Learned estimates of DFT results (not simulated directly).

Q: What does ML-r²SCAN+rVV10 give for a dilute Bi impurity in Sb (space group #166)?
A: The solution energy relative to the elemental solute is 0.19 eV.

Task: estimate the ML-r2SCAN meta-GGA result for Y₄Sn₂Sb (space group #122).
Answer: incompressibility 63 GPa

Task: estimate the ML-r²SCAN+D3 result for non-crystalline Te–S (83 at.% Te and 17 at.% S) (remark: a learned potential made the glass).
Answer: predicted bandgap without tail states 0.88 eV

Q: What does an ML model of a dielectric-dependent hybrid+SOC give for the β-Al₀.₅In₀.₅GaO₃/β-Ga₂O₃ interface, (−201) orientation, at the in-plane lattice constant of β-Al₀.₂₅In₀.₂₅Ga₁.₅O₃ (remark: this method failed a lab check)?
A: The conduction-band offset (β-Ga₂O₃ minus β-Al₀.₅In₀.₅GaO₃) is -0.18 eV.

Q: What does ML-r²SCAN+rVV10 give for Cu6NiGeS8 (space group F-43m)?
A: The incompressibility is 93 GPa.

Task: estimate the ML-r²SCAN+rVV10 with HSE06 band edges result for NiSi(111) [Pnma]/Sb₂Te₃(0001) [R-3m] (remark: this method failed a lab check).
Answer: electron injection barrier -0.18 eV

Q: What does ML-r²SCAN+rVV10 give for GdAgPb₂I₇Br (space group #1) (remark: without LO-TO splitting)?
A: The highest optical phonon frequency at Γ is 154 cm⁻¹.

Task: estimate the ML-HSE06 hybrid DFT result for the (110) surface plane of Sr₃YP₃ (space group #198) (from the bulk band edges).
Answer: IP 3.52 eV